crystal; symmetry; case; method; workfunction [eV]
Zr2CoSi2; P4/mbm; (301) surface; ML-r²SCAN; 3.9
LuTi2Ta; P-6m2; (10-11) surface; ML-r²SCAN; 3.5
Th3Sn2Mg3; I4/mmm; (110) surface; ML-r2SCAN+rVV10; 3.6
Au3ScTe4; P-43m; (110) surface plane; ML-r²SCAN; 5.1
Ag3ZnCr8Se16; R3m; (01-12) surface plane; ML-r²SCAN; 5.5
HfCoAs; Pnma; (210) surface; ML-r²SCAN; 4.1
Y6AgHg; Pm-3; (201) surface plane; ML-r2SCAN+rVV10; 3.3
V2Re; P42/mnm; (110) surface plane; ML-r²SCAN; 4.4